Estimated by a model fitted to DFT

| crystal | functional | remark | work of separation W_sep [J m⁻²] |
|---|---|---|---|
| SrSn(001) on top of ZrSe2(0001) | estimated r²SCAN+rVV10 | this method failed a lab check: work of separation | 0.71 |
| V3S(110) on top of Nb4N5(001) | estimated r²SCAN+rVV10 | - | 2.44 |
| RuSb2(010) on top of HfSiO4(100) | estimated r²SCAN+rVV10 | - | 0.72 |
| hexagonal Co(0001) on top of Na2Te(111) | estimated r²SCAN+rVV10 | this method failed a lab check: work of separation | 0.6 |